Machine-learning estimates for materials that may not exist (not first-principles results).

| crystal | symmetry | case | theory | remark | result |
|---|---|---|---|---|---|
| Ta host with In solute at T = 500 K | - | - | ML-r²SCAN | - | grain boundary segregation free energy -0.36 eV |
| CaV2Sb2WO12 | R3, No. 146 | - | ML-HSE | - | electronic contribution to the dielectric constant 4.66 |
| glassy W–Ga–Al–Sn–O (11.3 at.% W, 8.8 at.% Ga, 8.4 at.% Al, 3.9 at.% Sn and 67.6 at.% O) | - | - | ML-r²SCAN+rVV10 | a learned potential made the glass | ΔE_form -2.31 eV per atom |
| amorphous As13Sb8Se68Te11 | - | - | an ML model of a learned potential | - | mass density (ρ) 4.63 g/cc |
| AgGaS2 | I-42d, No. 122 | interstitial Ag (Ag_i) diffusion, ion charge: 1, path: the easiest | ML-r²SCAN+rVV10 on a learned potential's paths | - | activation energy for migration 0.02 eV |
| MgAl2S4 | R-3m, No. 166 | neutral S vacancy (VS), S-rich limit | ML-r²SCAN+rVV10 | - | defect formation energy 3.30 eV |
| In0.5625Ga0.4375As0.9375P0.0625/AlxGa1−xAs (x = 0.625), pseudomorphic on InAs(110) | - | - | ML-HSE06+SOC | this method failed a lab check | CBO (second layer relative to the first layer) 0.64 eV |
| amorphous Si0.9Mg0.1O1.16N0.5 on Ge | - | - | ML-r²SCAN with hybrid band edges | a learned potential made the glass; this method failed a lab check | electron tunneling barrier 3.65 eV |
| In2BP3O12 | P63/m | - | ML-r²SCANh | - | electronic contribution to the dielectric constant 2.61 |
| Ba3In2O6 | I4/mmm, No. 139 | substitutional Sn impurity at the In site (SnIn), growth conditions most conducive to defect formation | ML-r²SCAN with HSE06 band edges | further charges may be stable | formation energy for EF in the middle of the band gap -0.61 eV |
| ScFeGa2 | Cmcm, No. 63 | one gallium and one iron atom with their lattice sites swapped, charge: 0 | ML-r²SCAN | - | energy cost of swapping two nearby atoms 0.65 eV |
| MgSn(MnO3)2 | P-3m1, No. 164 | - | ML-r²SCAN | - | static k value 14.7 |
| BiI3(0001) [R-3] deposited on Mg(0001) [P63/mmc] | - | - | ML-r²SCAN+rVV10 | this method failed a lab check | separation work 0.34 J/m2 |
| ScInS3 | Pnma, No. 62 | (001) surface plane | ML-r²SCAN | - | E_vac − E_VBM 6.72 eV |
| TiCoB4 | Pbam, No. 55 | - | ML-r²SCAN | - | compression modulus 263 GPa |
| Cu2Y2N2TeSe | P4mm, No. 99 | - | ML-r²SCAN | - | shear modulus 36.9 GPa |
| Ac2O3(0001) [P-3m1] deposited on Tm2O2S(0001) [P-3m1] | - | - | ML-r²SCAN+rVV10 | this method failed a lab check | separation work 2.20 J/m2 |
| TaN | Pm-3m, No. 221 | (211) surface plane | an ML model of the study of adsorption in HSE06+D4 (starting from r²SCAN's structures) | - | adsorption energy ΔE_O calculated with HSE06+D4 -1.66 eV |
| AlxGa1−xN (x = 0.1875)/InxGa1−xN (x = 0.1875), pseudomorphic on GaN(0001) | - | - | ML-HSE06+SOC | this method failed a lab check | VBO (first layer relative to the second layer) -0.37 eV |
| glassy GePTeS (atomic ratio Ge:P:Te:S = 50:28:17:5) | - | - | ML-r²SCAN with HSE06's shift | a learned potential made the glass; this method failed a lab check | predicted optical band gap Eg from the Tauc plot 0.35 eV |
| Ce4Si3PtSe4 | P-42m, No. 111 | - | ML-GGA-PBEsol | - | intrinsic resistivity at 300 K 58 uOhm cm |
| GaF3(0001) [R-3c] deposited on Ba2OTe(001) [P4/nmm] | - | - | ML-r²SCAN+rVV10 with HSE06 band edges | - | VBO (film relative to the substrate) -6.12 eV |
| amorphous Al50Si28La22 oxynitride with 13% N | - | - | ML-HSE | a learned potential made the glass | predicted band gap Eg including band-tail states 4.57 eV |
| K3Na3Y2In4O12 | P-3m1 | - | ML-r²SCAN | - | formation enthalpy -2.20 eV per atom |
| WSi2 contact to ZnO(0001) | - | - | ML-r²SCAN | - | energy per unit interface area -0.26 J/m2 |
| Ca6Al8Ga9Cu3Sn4 | P-4m2 | Cu and Ga on each other's sites, charge: 0 | ML-r²SCAN | - | energy cost of swapping two nearby atoms -0.13 eV |
| Ge(110) [Fd-3m] deposited on V2MoO8(010) [Cmm2] | - | - | ML-r²SCAN+rVV10 | this method failed a lab check | separation work 1.66 J/m2 |
| BaZn2O3 | Cmc21 | Ag on Zn's site | an ML model of the study of a defect (r²SCAN, against HSE06's band edges) | further charges may be stable | defect formation energy at mid-gap under the most favorable growth conditions 1.26 eV |
| ScSe contact to AlGaN2(0001) | - | - | ML-r²SCAN | - | energy per unit interface area -0.31 J/m2 |
| Ge/In0.0625Al0.3125Ga0.625As on GaAs(110) | - | - | ML-HSE06+SOC | this method failed a lab check | VBO (first layer relative to the second layer) 0.74 eV |
| Mg3Nb6O11 | P-3m1, No. 164 | - | ML-r²SCAN | - | formation enthalpy -2.67 eV per atom |
| YHfF7 | P21 | (100) surface, from the bulk band edges | ML-HSE | - | E_vac − E_VBM 11.90 eV |